According to ML-r2SCAN+rVV10, RbNbO(SeO3)2 (Pm) has a ΔEf of -1.8 eV atom⁻¹.

According to ML-HSE06, CsVF3(211) (Pm-3m) (from the bulk band edges) has an ionization potential (IP) of 4.4 eV.

At the ML model of a dielectric-dependent hybrid+SOC level, BaTi0.25Zr0.75O3/PbSnO3, (001) orientation, at the in-plane lattice constant of LaScO3 (remark: this method failed a lab check) shows a ΔEv (BaZr0.75Ti0.25O3 relative to PbSnO3) of -0.7 eV.

At the ML-r2SCAN level, Ho3Mn3Ga2Si (P-62m) (remark: 4f levels left out) shows an estimated band gap of 0.0 eV.

According to ML-HSE06, Cd2H20C19S2N4O5 (P-1) has an optical dielectric constant of 3.0.

At the ML-RPBE level, AlHf2(103) (I41/acd) shows a RPBE adsorption energy of H of -1.0 eV.

At the ML-r2SCAN level, amorphous Co85Ni8B7 alloy (remark: a learned potential made the glass; the modulus is about 15% above a fully relaxed glass's) shows a Young's modulus of 154 GPa.

According to ML-PBEsol, VMo2Tc (Fm-3m) has a bulk modulus of 281 GPa.